Estimates, from a fitted model

For each compound: ML-estimated mean atomic volume [Å³/atom]; ML-estimated thermal conductivity [W/(cm K)]; ML-estimated modulus of compression [GPa]
DyAgPb intermetallic | 24.3 0.0194 68
NaYTe2O6 | 15.75 0.0144 40.5
cesium yttrium lithium selenide CsY2LiSe4 | 27.7 0.0149 40.3
La2AlGa0.95Fe0.05O6 | 11.39 0.055 178
B6 Cl6 Mo4 Na1 O8 | 16.66 0.0455 30.8
zirconium manganese germanide Zr3Mn4Ge6 | 15.65 0.0381 131
As1 H2 Mg1 O5 Rb1 | 12.77 0.0151 42.0
Cl5LuO4SW | 22.1 0.0141 20.6
cesium niobium chloride CsNbCl6 | 29.4 0.0070 10.6
Ag2 As1 H1 O4 | 13.16 0.0092 56
NdH6C4O6F | 10.11 0.0156 31.6
H2 La1 O5 Ta1 | 11.49 0.0160 90
niobium molybdenum oxide Nb2MoO6 (P21/c) | 11.53 0.0322 194
Br1 C5 Li6 N1 O3 | 12.48 0.0226 30.6
DyRuSi3 | 16.62 0.192 131
As7 Ir8 Pt4 | 15.75 0.123 232
K0.75Na0.25InSe2O6 | 15.47 0.0174 36.9
RbNaH12CO9 | 9.86 0.0091 21.8
Ag1 Br3 H2 O9 | 13.79 0.0089 21.3
Sr3Fe3SbSi1.95Ge0.05O14 | 13.27 0.0188 100
Ca3 Nb1 O14 Si2 Y3 | 13.05 0.0162 115
sodium lanthanum ruthenium iodide NaLa6RuI12 | 41.6 0.0052 18.1
K7 N4 Nb6 O28 Re1 | 15.15 0.0129 51
Bi4 Na3 Sb1 Se3 Te6 | 31.1 0.0051 32.8
WS1.98Se0.02 | 17.80 0.99 58
Ca1 H1 K3 O13 W2 | 15.38 0.0107 32.1
barium tin antimonide Ba3Sn2Sb4 | 36.4 0.0219 36.5
lithium bismuth molybdenum oxide LiBiMo2O8 | 13.11 0.0144 75
sodium thallium fluoride Na2TlF5 | 13.38 0.0163 44.5
As5 Co1 H2 S1 | 17.24 0.0350 42.3
P4 S16 Sr3 Tb2 | 23.6 0.0100 38.5
SrCeC2O6F | 12.22 0.0192 85